Calculated results with some random noise added

GaAs, antisite arsenic on the gallium sublattice complexed with a copper-on-gallium substitution
functional: approximate HSE
donor ionization energy (+1/0): 1.76 eV

zinc-blende SiGe, germanium-site vacancy, modeled as an ordered alloy
functional: approximate HSE
remark: v_Ge(+1) can rearrange into a lower defect; v_Ge(0) can rearrange into a lower defect; at or just beyond a band edge in HSE06
donor ionization energy (+1/0): 0.86 eV